Rough figures, taken from calculations and perturbed at random

crystal & space group & system & theory & remark & E_b for Fermi level at the host's own trapped hole's level (> 0 is attractive) [eV] \\
\hline
HfO2 & Pca2_1, no. 29 & C-Si pair (C_{O}–Si_{Hf}) & approximate HSE06 & the host may rearrange around C_O–Si_Hf(+6); C_O–Si_Hf(+6) may not be converged; the host may rearrange around C_O(+6); C_O(+6) may not be converged & 1.3 \\